ML estimates (not calculations)

Task: estimate the ML-r2SCAN+rVV10 with HSE06 band edges result for SiO2(101) (P41212) contacted by cubic LiGa(111) (remark: this method failed a lab check).
Answer: E_F − E_v at the interface 5.10 eV

Q: What does ML-r2SCAN+rVV10 give for PuHgRbSe3 (No. 63)?
A: The formation energy per atom including spin-orbit coupling is -1.31 eV atom⁻¹.

Task: estimate the ML-r2SCAN result for Pd4Ho3Ge4 (No. 71).
Answer: mean interband ε″ (800–2500 nm) 21.8

Q: What does ML-r2SCAN+rVV10 with HSE06 band edges give for As at the Se position in epsilon-gallium selenide (in the growth that favours it most) (remark: further charges may be stable)?
A: The formation energy at the VBM for charge state +1 is 1.83 eV.

Q: What does ML-r2SCAN+U+rVV10 give for LaUCsCl6 (No. 149)?
A: The predicted band gap with SOC is 0.98 eV.

Task: estimate the ML-r2SCAN+U shifted to the HSE06 gap result for VCo3O8 (No. 186).
Answer: predicted onset–gap separation (E_onset − E_gap) 0.036 eV

Q: What does ML-r2SCAN give for Ag8B (No. 139)?
A: The absorption cross section per unit volume of a small sphere in water from 400 to 700 nm is 30.5 μm²/μm³.

Q: What does ML-r2SCAN+rVV10 give for ScAgSrTe3 (No. 63)?
A: The band gap pressure coefficient is -44 meV/GPa.

Task: estimate the ML-r2SCAN result for GeVTe3 (No. 2).
Answer: interband imaginary permittivity ε″ at 1 eV 7.7

Task: estimate the ML-HSE06 result for Sr8CaC6N4O15 (P-3m1).
Answer: refractive index n 1.69

Task: estimate the ML-r2SCAN result for MnLa4N5 (No. 2).
Answer: energy gain of the FM state over the most stable alternative spin configuration -91 meV per magnetic atom

Task: estimate the ML-r2SCAN+rVV10 shifted to the HSE06 gap result for SrH6F2 (No. 2).
Answer: index of refraction at 589 nm 1.53

Q: What does ML-r2SCAN give for RhNi3Ta8Li (No. 148)?
A: The energy gain of the FM state over the most stable alternative spin configuration is 2 meV per magnetic atom.

Q: What does ML-r2SCAN give for Na2MgBr4 (Cmmm)?
A: The ZPVE is 23.5 meV/atom.

Q: What does ML-r2SCAN give for AlScYRbAs4O15 (No. 10)?
A: The phonon free energy at 100 K is 73.4 meV/atom.

Task: estimate the ML-GW (G0W0 from r2SCAN) result for P2WSe3O5 (No. 62).
Answer: predicted lowest direct bandgap including spin-orbit interaction 2.56 eV